crystal; space group; functional; remark; result
IrRhZnGa2; P4/mmm, #123; ML-DFT (r2SCAN); -; predicted band gap 0.00 eV
SrNb2V2O11; Cm, #8; ML-DFT (r2SCAN); -; formation energy -2.86 eV/atom
Pd (001) deposited on MgTiO3 (10−14); -; ML-r2SCAN+rVV10 with HSE06 band edges; -; electron barrier 1.69 eV
amorphous silicon boron oxynitride (B/(Si+B) = 0.24, N/(N+O) = 0.52); -; ML-r2SCAN+rVV10; a learned potential made the glass; density 2.54 g/cm³